amorphous Si0.7Zr0.3O1.45N0.36 on GaN
functional: ML-r²SCAN with hybrid band edges
remark: a learned potential made the glass; this method failed a lab check
CBM of Si0.7Zr0.3O1.45N0.36 relative to GaN: 2.55 eV

Dy0.7Hf0.3O1.65/AlGaAs2
functional: ML-r²SCAN with hybrid band edges
remark: a learned potential made the glass; this method failed a lab check; 4f levels left out
CBM of Dy0.7Hf0.3O1.65 relative to AlGaAs2: 1.22 eV

Si0.8Ta0.2O2.1/single-layer MoS2
functional: ML-r²SCAN with hybrid band edges
remark: a learned potential made the glass; this method failed a lab check
CBM of Si0.8Ta0.2O2.1 relative to MoS2: 2.20 eV

Tm2O3/GaSb
functional: ML-r²SCAN with hybrid band edges
remark: a learned potential made the glass; this method failed a lab check; 4f levels left out
CBM of Tm2O3 relative to GaSb: 2.13 eV

amorphous Ti0.9Ba0.1O1.9 on monolayer MoS2
functional: ML-r²SCAN with hybrid band edges
remark: a learned potential made the glass; this method failed a lab check
CBM of Ti0.9Ba0.1O1.9 relative to MoS2: 0.91 eV

amorphous CaSiO3 on AlGaAs2
functional: ML-r²SCAN with hybrid band edges
remark: a learned potential made the glass; this method failed a lab check
CBM of CaSiO3 relative to AlGaAs2: 1.87 eV

AlYO3/single-layer WS2
functional: ML-r²SCAN with hybrid band edges
remark: a learned potential made the glass; this method failed a lab check
CBM of AlYO3 relative to WS2: 2.73 eV

Ta0.8Dy0.2O2.3/4H-SiC
functional: ML-r²SCAN with hybrid band edges
remark: a learned potential made the glass; this method failed a lab check; 4f levels left out
CBM of Ta0.8Dy0.2O2.3 relative to 4H-SiC: 0.34 eV